Approximate values from a learned model (not first-principles results)

Within ML-DFT-r2SCAN, rhombohedral Y₄Pd₂Zn (space group R3̄m) is found to have a visible transmittance T_vis at a film thickness of 10 nm of 50.7 %. Within ML-r2SCAN+rVV10, tetragonal Sr₇Ca₂AsN₂ (space group I4̄) is found to have a visible transmittance T_vis at a film thickness of 10 nm of 63.7 %. Within ML-DFT-r2SCAN, hexagonal Ta₃B₂P (space group P6₃/mmc) is found to have a visible transmittance T_vis at a film thickness of 10 nm of 23.2 %. Within ML-DFT-r2SCAN, ScNi4Ga8 (space group I4/mmm) is found to have a visible transmittance T_vis at a film thickness of 10 nm of 23.1 %. Within ML-DFT-r2SCAN, triclinic Zn₄₅SnRh₈W₄ (space group P1) is found to have a visible transmittance T_vis at a film thickness of 10 nm of 18.3 %. Pt2TaIn (space group P63/mmc) was studied in ML-DFT-r2SCAN, where its visible transmittance T_vis at a film thickness of 10 nm equals 20.4 %. orthorhombic Pb₅Au₆Sn (space group Cmmm) was studied in ML-DFT-r2SCAN, where its visible transmittance T_vis at a film thickness of 10 nm equals 18.2 %. Within ML-DFT-r2SCAN, tetragonal MgSc₂Al₃B₉Ir₃ (space group P4/mmm) is found to have a visible transmittance T_vis at a film thickness of 10 nm of 26.4 %. orthorhombic SeNbC₂ (space group Pnma) was studied in ML-DFT-r2SCAN, where its visible transmittance T_vis at a film thickness of 10 nm equals 43.7 %. Within ML-DFT-r2SCAN, monoclinic La₃Zn₄Cu₉Au₂ (space group C2/m) is found to have a visible transmittance T_vis at a film thickness of 10 nm of 32.7 %. rhombohedral CaYTeSe (space group R3m) was studied in ML-r2SCAN+rVV10, where its visible transmittance T_vis at a film thickness of 10 nm equals 81.8 %. WVPdRu (space group P4mm) was studied in ML-DFT-r2SCAN, where its visible transmittance T_vis at a film thickness of 10 nm equals 11.9 %. Within ML-DFT-r2SCAN, tetragonal Eu₂Ni₄AuSi₃ (space group P4̄m2) is found to have a visible transmittance T_vis at a film thickness of 10 nm of 32.7 %. monoclinic Sr₂Zn₄Ge (space group P2₁/m) was studied in ML-DFT-r2SCAN, where its visible transmittance T_vis at a film thickness of 10 nm equals 25.9 %. Within ML-DFT-r2SCAN, Sc4Nb4VTe3S10 (space group P63/mmc) is found to have a visible transmittance T_vis at a film thickness of 10 nm of 37.7 %. Within ML-DFT-r2SCAN, tetragonal Ba₂NiAuN (space group P4/mmm) is found to have a visible transmittance T_vis at a film thickness of 10 nm of 48.0 %.